{"compound": "TaNi2 on 3C-SiC(110)", "method": "ML-r²SCAN", "interface energy [J/m^2]": 1.95}